Approximate values: calculated results with some random noise added.

In this work, the valence band lineup (bottom layer measured from the top layer) for a bilayer with PtTeSe on top of SiH (remark: this method failed a lab check: barrier for holes) at the approximate r²SCAN+rVV10 with HSE06 band edges level is 0.2 eV.
Note on a bilayer with AlOCl on top of MoxW1−xS2 (x = 0.75) (remark: this method failed a lab check: barrier for holes): valence band lineup (bottom layer measured from the top layer) with approximate r²SCAN+rVV10 with HSE06 band edges is about 2.7 eV.
Based on approximate r²SCAN+rVV10 with HSE06 band edges, the valence band lineup (bottom layer measured from the top layer) for a bilayer with MoSeS on top of BiOBr (remark: this method failed a lab check: barrier for holes) is estimated at -2.0 eV.
When a bilayer with BN on top of phosphorene (remark: this method failed a lab check: barrier for holes) is treated with approximate r²SCAN+rVV10 with HSE06 band edges, the valence band lineup (bottom layer measured from the top layer) is 1.69 eV.
The table lists the approximate r²SCAN+rVV10 with HSE06 band edges valence band lineup (bottom layer measured from the top layer) for a bilayer with YOI on top of MoSe2 (remark: this method failed a lab check: barrier for holes) as about 0.72 eV.
The predicted valence band lineup (bottom layer measured from the top layer) for a bilayer with PtTeSe on top of phosphorene (remark: this method failed a lab check: barrier for holes), using approximate r²SCAN+rVV10 with HSE06 band edges, is about 0.5 eV.
Property: valence band lineup (bottom layer measured from the top layer); system: a bilayer with BN on top of PdSe2 (remark: this method failed a lab check: barrier for holes); approximate r²SCAN+rVV10 with HSE06 band edges value: 0.8 eV.
Here the valence band lineup (bottom layer measured from the top layer) for a bilayer with WSSe on top of ZrS2 (remark: this method failed a lab check: barrier for holes) is given by approximate r²SCAN+rVV10 with HSE06 band edges as -1.68 eV.
The approximate r²SCAN+rVV10 with HSE06 band edges result for the valence band lineup (bottom layer measured from the top layer) of a bilayer with Bi2Te2Se on top of WSe2 (remark: this method failed a lab check: barrier for holes) is about 0.54 eV.
We report the approximate r²SCAN+rVV10 with HSE06 band edges valence band lineup (bottom layer measured from the top layer) for a bilayer with PtTeS on top of TiNBr (remark: this method failed a lab check: barrier for holes) as -0.9 eV.
The approximate r²SCAN+rVV10 with HSE06 band edges valence band lineup (bottom layer measured from the top layer) for a bilayer with WSeTe on top of WTeSe (remark: this method failed a lab check: barrier for holes) is -1.09 eV.
The value we adopt for the approximate r²SCAN+rVV10 with HSE06 band edges valence band lineup (bottom layer measured from the top layer) of a bilayer with WSTe on top of ZrS2 (remark: unreliable, as it has next to no gap; this method failed a lab check: barrier for holes) is -1.6 eV.
The table lists the approximate r²SCAN+rVV10 with HSE06 band edges valence band lineup (bottom layer measured from the top layer) for a bilayer with phosphorene on top of ZrNI (remark: this method failed a lab check: barrier for holes) as -0.14 eV.
What does approximate r²SCAN+rVV10 with HSE06 band edges give for the valence band lineup (bottom layer measured from the top layer) of a bilayer with ZrSe2 on top of MoSe2 (remark: this method failed a lab check: barrier for holes)? about 0.27 eV.
Entry for a bilayer with phosphorene on top of MoSeS (remark: this method failed a lab check: barrier for holes): approximate r²SCAN+rVV10 with HSE06 band edges valence band lineup (bottom layer measured from the top layer) = about -0.65 eV.
Approximate r²SCAN+rVV10 with HSE06 band edges valence band lineup (bottom layer measured from the top layer) for a bilayer with GaS on top of ZrSSe (remark: this method failed a lab check: barrier for holes): 1.03 eV.
